Estimated by a model fitted to DFT

formula & symmetry & case & method & remark & result \\
\hline
zinc-blende gallium arsenide & F-43m & Ca–In complex (Ca_Ga–In_Ga) & estimated HSE06 & - & association energy (Ca_Ga′ + In_Ga^× ⇌ (Ca_Ga-In_Ga)′, positive if bound) -0.05 eV \\
2H-aluminum nitride & - & Sn–C complex (Sn_Al–C_i) & ML-predicted HSE06 & shallow levels aren't counted & (-/3-) defect level above the top of the valence band 5.28 eV \\
2H-MoS2 & P63/mmc & B on Mo's site next to P on S's site & ML-estimated HSE06 & shallow levels aren't counted & (2-/3-) defect level above the top of the valence band 1.24 eV \\
wurtzite gallium nitride & - & As–F complex (As_N–F_i) & ML-predicted HSE06 & shallow levels aren't counted & (+/-) defect level above the top of the valence band 1.25 eV \\
zinc-blende InP & F-43m & O on P's site next to interstitial vanadium (V, which isn't a vacancy) & ML-predicted HSE06 & - & association energy (O_P^• + vanadium_i^•• ⇌ (O_P-vanadium_i)^•••, positive if bound) -0.2 eV \\
sinoite (disilicon dinitride oxide) & - & Cl–Be complex (Cl_N–Be_i) & ML-predicted HSE06 & shallow levels aren't counted & (0/2-) defect level above the top of the valence band 5.82 eV \\
alumina (Al2O3) & C2/m & diffusion of interstitial Mg, θ-phase, charge state 0 & ML-estimated r²SCAN & - & migration barrier 0.64 eV \\
rutile titanium dioxide & P42/mnm & Nb–Cu complex (Nb_Ti–Cu_i) & estimated HSE06 & - & association energy (Nb_Ti^× + Cu_i^• ⇌ (Nb_Ti-Cu_i)^•, positive if bound) 0.1 eV \\
4H-silicon carbide & P63mc & vacancy–Cu complex (Vac_Si–Cu_i) & ML-estimated HSE06 & shallow levels aren't counted & (+/0) defect level above the top of the valence band 0.24 eV \\
cubic diamond (carbon) & - & Cu–N complex (Cu_i–N_i) & ML-estimated HSE06 & - & association energy (Cu_i^× + N_i′ ⇌ (Cu_i-N_i)′, positive if bound) 2.15 eV \\
β-Ga2O3 & C2/m & W on Ga's site next to a vacancy of O & ML-HSE06 & - & association energy (W_Ga^•• + Vac_O^× ⇌ (W_Ga-Vac_O)^••, positive if bound) 0.33 eV \\
monoclinic zirconia & - & Hf–In complex (Hf_Zr–In_Zr) & surrogate HSE06 & - & association energy (Fermi energy at mid-gap, positive if bound) 0.01 eV \\
Ir & Fm-3m & Ge migration by the vacancy mechanism, fcc, on Ir's site, paired with a vacancy of Ir & surrogate r²SCAN & - & migration barrier 2.14 eV \\
silicon-I & - & La–N complex (La_Si–N_Si) & ML-estimated HSE06 & shallow levels aren't counted & (2+/+) defect level below the bottom of the conduction band 1.08 eV \\
rutile GeO2 & P42/mnm & S on O's site next to W on Ge's site & estimated HSE06 & shallow levels aren't counted & (2+/+) defect level above the top of the valence band 2.54 eV \\
monoclinic hafnium oxide & - & Ni–Sc complex (Ni_Hf–Sc_Hf) & ML-predicted HSE06 & - & association energy (Ni_Hf′ + Sc_Hf′ ⇌ (Ni_Hf-Sc_Hf)′′, positive if bound) -0.06 eV \\
zinc-blende gallium phosphide & - & F incorporated on the P sublattice neighboring a vanadium interstitial defect & surrogate HSE06 & - & association energy (F_P^•• + vanadium_i^• ⇌ (F_P-vanadium_i)^•••, positive if bound) -0.1 eV \\
rhombohedral lanthanum aluminate & R-3c & Mg–P complex (Mg_La–P_La) & surrogate HSE06 & shallow levels aren't counted & (2+/+) defect level above the top of the valence band 0.35 eV \\
HZO (HfZrO4) & Pc & La–Te complex (La_Hf–Te_O), ordered alloy & estimated HSE06 & shallow levels aren't counted & (3+/+) defect level above the top of the valence band 1.47 eV \\
hexagonal La2O3 & P-3m1 & Al on La's site next to In on La's site & ML-predicted HSE06 & shallow levels aren't counted & (0/2-) defect level above the top of the valence band 4.63 eV \\
beta-silicon nitride & P63/m & As–N complex (As_N–N_i) & ML-estimated HSE06 & shallow levels aren't counted & (2+/+) defect level above the top of the valence band 0.88 eV \\
alpha-beryllium oxide & - & B–Sc complex (B_Be–Sc_Be) & estimated HSE06 & shallow levels aren't counted & (3-/4-) defect level above the top of the valence band 9.09 eV \\
quartz (silica) & P3221 & Se–H complex (Se_O–H_i) & ML-HSE06 & - & association energy (Se_O^× + H_i^• ⇌ (Se_O-H_i)^•, positive if bound) 0.43 eV \\
tungsten disulfide (WS2) & P63/mmc & diffusion of interstitial vanadium, bulk 2H, charge state +2 & surrogate r²SCAN & - & migration barrier 1.45 eV \\